{"compound": "Sr3Ga2As4", "space_group": "C2/m, no. 12", "method": "ML-HSE06", "predicted band gap [eV]": 0.04}